compound  symmetry  system  theory  remark  result
Li2PuS4Sr  P2/m  -  ML-r²SCAN+rVV10  -  ΔHf (incl. SOC) -1.9 eV per atom
Hg2PmTe  Cmcm  -  ML-r²SCAN+rVV10  -  E_coh 2.9 eV per atom
Ni4PdRh4Y3  P4/mmm  -  ML-r²SCAN  -  ρ0 × λ 13 ×10⁻¹⁶ Ω m²
Cu5GeHfIr9Zn2  Immm  -  ML-r²SCAN  -  R(450 nm) 51 %
MoNbO6Sr2  P4/mcc  -  ML-r²SCAN shifted to the HSE06 gap  -  birefringence at a wavelength of 589 nm 0.4
Hf3In2Sn3Ge2Se15  Pc  -  ML-r²SCAN+rVV10  -  predicted direct gap Eg,dir with spin-orbit coupling included 1.1 eV
Si(100) on a Cu2ZnGeS4(001) substrate  -  -  ML-r²SCAN+rVV10 with HSE06 band edges  -  band offset CBM(Si) − CBM(Cu2ZnGeS4) -0.1 eV
Ba3V2O8(01-12) on an InGaP2(112) [zincblende (110)] substrate  -  -  ML-r²SCAN+rVV10 with HSE06 band edges  -  band offset CBM(Ba3V2O8) − CBM(InGaP2) 0.3 eV
AlAuTe2  Ibam  H_i  ML-HSE  further charges may be stable  transition level ε(+/0) measured down from the CBM 0.4 eV
Ti4Mn4Ga8FeCo8Rh7  P4mm  -  ML-r²SCAN  -  imaginary part of the dielectric constant due to interband transitions at 0.75 eV 29
AuCo4Ta  F-43m  -  ML-r²SCAN  -  imaginary part of the dielectric constant due to interband transitions at 1.5 eV 32
Ho2O4SSi  Pbcm  evaluated at temperature T = 300 K  ML-r²SCAN  -  median phonon mean free path for heat conduction 23 nm